Approximate values from a learned model (not first-principles results).

La3Ag3XeF28 (P-43m) by ML-DFT-r2SCAN -> r²SCAN bandgap excluding SOC 1.20 eV
Cs2RbScBr6 (Fm-3m, #225) by ML-DFT-r2SCAN -> r²SCAN bandgap excluding SOC 3.90 eV
PmAlO3 (R-3c, #167) by ML-DFT-r2SCAN (remark: 4f levels left out) -> r²SCAN bandgap excluding SOC 4.98 eV
C15H22O2 (P21) by ML-DFT-r2SCAN -> r²SCAN bandgap excluding SOC 3.94 eV
TlBiCdBr6 (P-31c, #163) by ML-DFT-r2SCAN -> r²SCAN bandgap excluding SOC 3.03 eV
C9H10N2OS (P21) by ML-DFT-r2SCAN -> r²SCAN bandgap excluding SOC 3.17 eV
Sn2CrPO7 (Cm, #8) by ML-DFT-r2SCAN -> r²SCAN bandgap excluding SOC 1.87 eV
Ba3Sc6Co4Pb2O18 (I4/mmm, #139) by ML-DFT-r2SCAN -> r²SCAN bandgap excluding SOC 1.27 eV
CsBi3H4Cl10 (Pmmn, #59) by ML-DFT-r2SCAN -> r²SCAN bandgap excluding SOC 3.51 eV
TlV4Co7Sb6Pt2 (R3m, #160) by ML-DFT-r2SCAN -> r²SCAN bandgap excluding SOC 0.46 eV
Sr6Sb2AsN (P2_1/c, #14) by ML-DFT-r2SCAN -> r²SCAN bandgap excluding SOC 1.22 eV
KRbCu2ZrSe4 (P2, #3) by ML-DFT-r2SCAN -> r²SCAN bandgap excluding SOC 1.96 eV
KBa2ReAs4 (Pmn2_1, #31) by ML-DFT-r2SCAN -> r²SCAN bandgap excluding SOC 1.04 eV
NbAlO4 (I4_1/amd, #141) by ML-DFT-r2SCAN -> r²SCAN bandgap excluding SOC 3.38 eV
MgTiCdSO7 (C222, #21) by ML-DFT-r2SCAN -> r²SCAN bandgap excluding SOC 2.96 eV
Ba2CaCu3F12 (R-3m, #166) by ML-DFT-r2SCAN -> r²SCAN bandgap excluding SOC 1.84 eV
H14C22IBrN6 (Pnma, #62) by ML-DFT-r2SCAN -> r²SCAN bandgap excluding SOC 1.88 eV
Li2Sr2CeO5 (C2/m, #12) by ML-DFT-r2SCAN -> r²SCAN bandgap excluding SOC 2.48 eV
Sn(C4H4N2)(OCN) (P2_1, #4) by ML-DFT-r2SCAN -> r²SCAN bandgap excluding SOC 2.53 eV
Ca3Mg15Be21InAs27 (Pm, #6) by ML-DFT-r2SCAN -> r²SCAN bandgap excluding SOC 1.09 eV
Sr5BaTe6 (C2/m, #12) by ML-DFT-r2SCAN -> r²SCAN bandgap excluding SOC 2.12 eV
RbTl2LaCl6 (R3, #146) by ML-DFT-r2SCAN -> r²SCAN bandgap excluding SOC 4.48 eV
DyScS3 (Pnma, #62) by ML-DFT-r2SCAN (remark: 4f levels left out) -> r²SCAN bandgap excluding SOC 2.08 eV
K2CdGeS4 (Pna2_1, #33) by ML-DFT-r2SCAN -> r²SCAN bandgap excluding SOC 2.85 eV
Cs3Ta3O6(BO3)2 (P31m, #157) by ML-DFT-r2SCAN -> r²SCAN bandgap excluding SOC 3.45 eV
PbCeMn2O8 (I-4m2, #119) by ML-DFT-r2SCAN -> r²SCAN bandgap excluding SOC 0.98 eV
NaAgNi2V2O8 (P21/m) by ML-DFT-r2SCAN -> r²SCAN bandgap excluding SOC 2.28 eV
Na2BeSiTe4 (P321, #150) by ML-DFT-r2SCAN -> r²SCAN bandgap excluding SOC 1.64 eV
Na12TlV8Cr3O32 (Cm, #8) by ML-DFT-r2SCAN -> r²SCAN bandgap excluding SOC 2.04 eV
Rb2Ag2PdBr6 (C2/m, #12) by ML-DFT-r2SCAN -> r²SCAN bandgap excluding SOC 1.24 eV
Ba3W2O9 (R-3m) by ML-DFT-r2SCAN -> r²SCAN bandgap excluding SOC 3.58 eV
C24H28B2N4Ni (P-1) by ML-DFT-r2SCAN -> r²SCAN bandgap excluding SOC 2.43 eV